# Surrogate-model predictions (not first-principles results)

When W₄Se₃S₉ [Cm] is calculated with ML-r2SCAN meta-GGA, the isotropic average of the lattice thermal conductivity tensor at room temperature without isotopic disorder (phonon Boltzmann equation, r2SCAN meta-GGA) is 31 W/(m K).
We ran ML-r2SCAN meta-GGA on TiPtGe [F-43m] (temperature: 300) and found that its isotropic average of the lattice thermal conductivity tensor at room temperature without isotopic disorder (phonon Boltzmann equation, r2SCAN meta-GGA) is 29 W/(m K).
When K₂Na₂PoSe₂O₂ [R3] (temperature: 300) is calculated with ML-r2SCAN meta-GGA, the isotropic average of the lattice thermal conductivity tensor at room temperature without isotopic disorder (phonon Boltzmann equation, r2SCAN meta-GGA) is 0.8 W/(m K).
We ran ML-r2SCAN meta-GGA on Ag₂Al₂TeS₃ [C2] (300 K) and found that its isotopically pure lattice thermal conductivity is 0.8 W/(m K).
When MgAsTe₂Br [R-3m] (300 K) is calculated with ML-r2SCAN+rVV10, the isotopically pure lattice thermal conductivity is 2.3 W/(m K).
When Ca₂ScAlO₅ [R-3m] (300 K) is calculated with ML-r2SCAN+rVV10, the isotopically pure lattice thermal conductivity is 5 W/(m K).
When BiMnGeO₅ [Pbam] (300 K) is calculated with ML-r2SCAN+U, the isotopically pure lattice thermal conductivity is 3 W/(m K).
When Th2Sn15Po3Se16S24 [R-3m] (at 300 K) is calculated with ML-r2SCAN+rVV10, the isotopically pure lattice thermal conductivity is 3.2 W/(m K).
We ran ML-r2SCAN meta-GGA on CsHo2CuS8 [P212121] and found that its isotropic average of the lattice thermal conductivity tensor at room temperature without isotopic disorder (phonon Boltzmann equation, r2SCAN meta-GGA) is 1.0 W/(m K).
We ran ML-r2SCAN meta-GGA on Ba₆YSc(BO₃)₆ [R-3] and found that its isotropic average of the lattice thermal conductivity tensor at room temperature without isotopic disorder (phonon Boltzmann equation, r2SCAN meta-GGA) is 1.9 W/(m K).
When KBa₃SiS₃ [C2/c] is calculated with ML-r2SCAN+rVV10, the isotropic average of the lattice thermal conductivity tensor at room temperature without isotopic disorder (phonon Boltzmann equation, r2SCAN meta-GGA) is 1.7 W/(m K).
We ran ML-r2SCAN meta-GGA on Be₆Ni₃B₂O₁₂ [C2/m] (300 K) and found that its isotopically pure lattice thermal conductivity is 35 W/(m K).
We ran ML-r2SCAN meta-GGA on K₂EuWO₄(PO₄) [Ibca] and found that its isotropic average of the lattice thermal conductivity tensor at room temperature without isotopic disorder (phonon Boltzmann equation, r2SCAN meta-GGA) is 1.0 W/(m K).
We ran ML-r2SCAN+rVV10 on Sc₈As₇P [F-43m] and found that its isotropic average of the lattice thermal conductivity tensor at room temperature without isotopic disorder (phonon Boltzmann equation, r2SCAN meta-GGA) is 12 W/(m K).
When LuSb₇S₈I₈ [P312] (300 K) is calculated with ML-r2SCAN+rVV10, the isotopically pure lattice thermal conductivity is 0.7 W/(m K).
We ran ML-r2SCAN meta-GGA on Dy₅Bi₁₀I₃Br₂O₂₀ [P4/mmm] (300 K) and found that its isotopically pure lattice thermal conductivity is 3 W/(m K).
When Cs₄Ga₂Se₅ [P-1] is calculated with ML-r2SCAN+rVV10, the isotropic average of the lattice thermal conductivity tensor at room temperature without isotopic disorder (phonon Boltzmann equation, r2SCAN meta-GGA) is 0.32 W/(m K).
When GaAlSb₂ [I-42d] is calculated with ML-r2SCAN+rVV10, the isotropic average of the lattice thermal conductivity tensor at room temperature without isotopic disorder (phonon Boltzmann equation, r2SCAN meta-GGA) is 42 W/(m K).
We ran ML-r2SCAN+rVV10 on ZnIn₂SnP₄ [I-4] (temperature: 300) and found that its isotropic average of the lattice thermal conductivity tensor at room temperature without isotopic disorder (phonon Boltzmann equation, r2SCAN meta-GGA) is 41 W/(m K).
We ran ML-r2SCAN meta-GGA on La4ZnO7 [Imm2] (at 300 K) and found that its isotopically pure lattice thermal conductivity is 2.8 W/(m K).
We ran ML-r2SCAN meta-GGA on LaGaF₆ [Fm-3m] (300 K) and found that its isotopically pure lattice thermal conductivity is 2.9 W/(m K).
We ran ML-r2SCAN+rVV10 on RbGaGe4Se10 [P-1] (at 300 K) and found that its isotopically pure lattice thermal conductivity is 0.4 W/(m K).
When Sr₄Mg₃ZrTe₂Se₇ [R-3c] (300 K) is calculated with ML-r2SCAN+rVV10, the isotopically pure lattice thermal conductivity is 1.5 W/(m K).
When MgAlBO₄ [F-43m] is calculated with ML-r2SCAN meta-GGA, the isotropic average of the lattice thermal conductivity tensor at room temperature without isotopic disorder (phonon Boltzmann equation, r2SCAN meta-GGA) is 32 W/(m K).
We ran ML-r2SCAN+rVV10 on RbBeAs [P6₃/mmc] (temperature: 300) and found that its isotropic average of the lattice thermal conductivity tensor at room temperature without isotopic disorder (phonon Boltzmann equation, r2SCAN meta-GGA) is 11 W/(m K).
When tetragonal tungsten bronze K₂CeTa₅O₁₅ (300 K) is calculated with ML-r2SCAN meta-GGA, the isotopically pure lattice thermal conductivity is 4 W/(m K).
We ran ML-r2SCAN meta-GGA on BaAu₃GaS₄ [Pna2₁] (300 K) and found that its isotopically pure lattice thermal conductivity is 0.6 W/(m K).
When CsBi(CO₃)₂ [P-1] (300 K) is calculated with ML-r2SCAN meta-GGA, the isotopically pure lattice thermal conductivity is 0.8 W/(m K).
When Al₄O₃(PO₄)₂ [P-1] (temperature: 300) is calculated with ML-r2SCAN+D4, the isotropic average of the lattice thermal conductivity tensor at room temperature without isotopic disorder (phonon Boltzmann equation, r2SCAN meta-GGA) is 6 W/(m K).
When LiCaYS₃ [C2/m] (300 K) is calculated with ML-r2SCAN meta-GGA, the isotopically pure lattice thermal conductivity is 3 W/(m K).
We ran ML-r2SCAN meta-GGA on Cs2S2 [Pmmn] (at 300 K) and found that its isotopically pure lattice thermal conductivity is 0.7 W/(m K).
When PdSiSe3 [P4/m] (at 300 K) is calculated with ML-r2SCAN meta-GGA, the isotopically pure lattice thermal conductivity is 8 W/(m K).